Estimates from a network trained on simulations for materials that may not exist (not first-principles results)

Within ML-r2SCAN+rVV10 with HSE06 band edges, a niobium ditelluride (10-1)/RbSmSe2(10-14) stack, coincidence cell 2 (remark: this method failed a lab check; 4f levels left out) is found to have an electron barrier of 1.9 eV.
Zr2Ni/aluminum phosphide (001) was studied in ML-r2SCAN with HSE06 band edges (remark: this method failed a lab check), where its electron barrier equals 0.5 eV.
orthorhombic Bi2CaS4 (space group Fdd2, no. 43) was studied in ML-DFT (r2SCAN), where its electronic permittivity equals 10.
Within ML-DFT (r2SCAN), rhombohedral Cr4Si3(10-17) (space group R-3, no. 148) is found to have a work function of 4.4 eV.